formula & theory & remark & result \\
\hline
In₀.₁₈₇₅Al₀.₀₆₂₅Ga₀.₇₅As₀.₄₃₇₅P₀.₅₆₂₅/Sn₀.₀₉₃₇₅Ge₀.₉₀₆₂₅ heterojunction, coherently strained to (001)-oriented Si & ML-HSE06 + SOC & this method failed a lab check & valence-band offset (In₀.₁₈₇₅Al₀.₀₆₂₅Ga₀.₇₅As₀.₄₃₇₅P₀.₅₆₂₅ minus Ge₀.₉₀₆₂₅Sn₀.₀₉₃₇₅) -1.06 eV \\
aluminum arsenide/Ga₀.₅₆₂₅Al₀.₄₃₇₅As heterojunction, coherently strained to (001)-oriented GaSb & ML-HSE06 + SOC & this method failed a lab check & valence-band offset (AlAs minus Al₀.₄₃₇₅Ga₀.₅₆₂₅As) -0.30 eV \\
InSb₀.₂₅As₀.₇₅/Ga₀.₈₇₅In₀.₁₂₅Sb heterojunction, coherently strained to (001)-oriented GaSb & ML-HSE06 + SOC & this method failed a lab check & valence-band offset (InAs₀.₇₅Sb₀.₂₅ minus In₀.₁₂₅Ga₀.₈₇₅Sb) -0.35 eV \\
Ga₀.₇₅Al₀.₂₅N/Zn₀.₈₁₂₅Cd₀.₁₈₇₅O heterojunction, coherently strained to (0001)-oriented GaN & ML-HSE06 + SOC & this method failed a lab check & valence-band offset (Al₀.₂₅Ga₀.₇₅N minus Cd₀.₁₈₇₅Zn₀.₈₁₂₅O) -0.36 eV \\
Al₀.₁₈₇₅In₀.₈₁₂₅As/Al₀.₁₂₅In₀.₈₇₅As heterojunction, coherently strained to (001)-oriented In₀.₂₅Al₀.₇₅As₀.₂₅Sb₀.₇₅ & ML-HSE06 + SOC & this method failed a lab check & valence-band offset (In₀.₈₁₂₅Al₀.₁₈₇₅As minus In₀.₈₇₅Al₀.₁₂₅As) -0.01 eV \\
Ga₀.₈₁₂₅Al₀.₁₈₇₅N/Ga₀.₈₁₂₅In₀.₁₈₇₅N heterojunction, coherently strained to (101̄0)-oriented GaN & ML-HSE06 + SOC & this method failed a lab check & valence-band offset (Al₀.₁₈₇₅Ga₀.₈₁₂₅N minus In₀.₁₈₇₅Ga₀.₈₁₂₅N) -0.31 eV \\
In₀.₁₂₅Ga₀.₈₇₅As₀.₀₆₂₅P₀.₉₃₇₅/aluminum phosphide heterojunction, coherently strained to (001)-oriented Al₀.₅Ga₀.₅P & ML-HSE06 + SOC & this method failed a lab check & valence-band offset (In₀.₁₂₅Ga₀.₈₇₅As₀.₀₆₂₅P₀.₉₃₇₅ minus AlP) 0.72 eV \\
Ga₀.₈₁₂₅Al₀.₁₈₇₅P/Ga₀.₀₆₂₅Al₀.₉₃₇₅P heterojunction, coherently strained to (001)-oriented AlAs₀.₂₅P₀.₇₅ & ML-HSE06 + SOC & this method failed a lab check & valence-band offset (Al₀.₁₈₇₅Ga₀.₈₁₂₅P minus Al₀.₉₃₇₅Ga₀.₀₆₂₅P) 0.48 eV \\
Al₀.₇₅In₀.₂₅As/AlP₀.₁₈₇₅As₀.₈₁₂₅ heterojunction, coherently strained to (001)-oriented GaAs & ML-HSE06 + SOC & this method failed a lab check & valence-band offset (In₀.₂₅Al₀.₇₅As minus AlAs₀.₈₁₂₅P₀.₁₈₇₅) 0.32 eV \\
In0.625Ga0.375As/In0.5625Al0.4375P on GaSb(001) & ML-HSE06 + SOC & this method failed a lab check & valence-band offset (In₀.₆₂₅Ga₀.₃₇₅As minus In₀.₅₆₂₅Al₀.₄₃₇₅P) 0.41 eV \\
aluminum antimonide/Ga₀.₂₅Al₀.₇₅Sb heterojunction, coherently strained to (110)-oriented InAs₀.₆₈₇₅Sb₀.₃₁₂₅ & ML-HSE06 + SOC & this method failed a lab check & valence-band offset (AlSb minus Al₀.₇₅Ga₀.₂₅Sb) -0.14 eV \\
Ge₀.₅₆₂₅Si₀.₄₃₇₅/Ge₀.₂₅Si₀.₇₅ heterojunction, coherently strained to (001)-oriented Si & ML-HSE06 + SOC & this method failed a lab check & valence-band offset (Si₀.₄₃₇₅Ge₀.₅₆₂₅ minus Si₀.₇₅Ge₀.₂₅) 0.33 eV \\
ZnTe₀.₃₇₅S₀.₆₂₅/Si₀.₁₈₇₅Ge₀.₆₈₇₅Sn₀.₁₂₅ heterojunction, coherently strained to (001)-oriented Si₀.₆₈₇₅Ge₀.₃₁₂₅ & ML-HSE06 + SOC & this method failed a lab check & valence-band offset (ZnS₀.₆₂₅Te₀.₃₇₅ minus Si₀.₁₈₇₅Ge₀.₆₈₇₅Sn₀.₁₂₅) -1.15 eV \\
In₀.₀₆₂₅Ga₀.₉₃₇₅As₀.₈₁₂₅Sb₀.₁₈₇₅/Al₀.₁₈₇₅In₀.₈₁₂₅As heterojunction, coherently strained to (110)-oriented GaSb & ML-HSE06 + SOC & this method failed a lab check & valence-band offset (In₀.₀₆₂₅Ga₀.₉₃₇₅As₀.₈₁₂₅Sb₀.₁₈₇₅ minus In₀.₈₁₂₅Al₀.₁₈₇₅As) 0.41 eV \\
AlAs0.3125Sb0.6875/In0.125Al0.875Sb on GaSb(001) & ML-HSE06 + SOC & this method failed a lab check & valence-band offset (AlAs₀.₃₁₂₅Sb₀.₆₈₇₅ minus In₀.₁₂₅Al₀.₈₇₅Sb) -0.22 eV \\
GaP₀.₅As₀.₅/Zn₀.₁₈₇₅Cd₀.₈₁₂₅S heterojunction, coherently strained to (001)-oriented InP & ML-HSE06 + SOC & this method failed a lab check & valence-band offset (GaAs₀.₅P₀.₅ minus Cd₀.₈₁₂₅Zn₀.₁₈₇₅S) 1.33 eV \\
gallium phosphide/gallium arsenide heterojunction, coherently strained to (001)-oriented GaP & ML-HSE06 + SOC & this method failed a lab check & valence-band offset (GaP minus GaAs) -0.72 eV \\
zinc sulfide/In₀.₀₆₂₅Al₀.₈₁₂₅Ga₀.₁₂₅P heterojunction, coherently strained to (001)-oriented GaAs & ML-HSE06 + SOC & this method failed a lab check & valence-band offset (ZnS minus In₀.₀₆₂₅Al₀.₈₁₂₅Ga₀.₁₂₅P) -0.63 eV \\
Ga₀.₈₇₅In₀.₁₂₅As/Al₀.₇₅In₀.₂₅As heterojunction, coherently strained to (001)-oriented InAs & ML-HSE06 + SOC & this method failed a lab check & valence-band offset (In₀.₁₂₅Ga₀.₈₇₅As minus In₀.₂₅Al₀.₇₅As) 0.44 eV \\
Cd₀.₈₁₂₅Zn₀.₁₈₇₅Se/Al₀.₀₆₂₅Ga₀.₉₃₇₅As₀.₅₆₂₅Sb₀.₄₃₇₅ heterojunction, coherently strained to (001)-oriented InP & ML-HSE06 + SOC & this method failed a lab check & valence-band offset (Zn₀.₁₈₇₅Cd₀.₈₁₂₅Se minus Al₀.₀₆₂₅Ga₀.₉₃₇₅As₀.₅₆₂₅Sb₀.₄₃₇₅) -1.13 eV \\
gallium arsenide/gallium phosphide heterojunction, coherently strained to (001)-oriented Al₀.₄₃₇₅Ga₀.₅₆₂₅P & ML-HSE06 + SOC & this method failed a lab check & valence-band offset (GaAs minus GaP) 0.71 eV \\
In₀.₅Al₀.₄₃₇₅Ga₀.₀₆₂₅As/Ga₀.₀₆₂₅In₀.₉₃₇₅P heterojunction, coherently strained to (001)-oriented InP & ML-HSE06 + SOC & this method failed a lab check & valence-band offset (In₀.₅Al₀.₄₃₇₅Ga₀.₀₆₂₅As minus In₀.₉₃₇₅Ga₀.₀₆₂₅P) 0.20 eV \\
Ga₀.₅Al₀.₅As/Al₀.₉₃₇₅Ga₀.₀₆₂₅As₀.₉₃₇₅P₀.₀₆₂₅ heterojunction, coherently strained to (110)-oriented Ge & ML-HSE06 + SOC & this method failed a lab check & valence-band offset (Al₀.₅Ga₀.₅As minus Al₀.₉₃₇₅Ga₀.₀₆₂₅As₀.₉₃₇₅P₀.₀₆₂₅) 0.29 eV \\
Cd₀.₈₁₂₅Zn₀.₁₈₇₅Se/indium phosphide heterojunction, coherently strained to (001)-oriented InP & ML-HSE06 + SOC & this method failed a lab check & valence-band offset (Zn₀.₁₈₇₅Cd₀.₈₁₂₅Se minus InP) -0.28 eV \\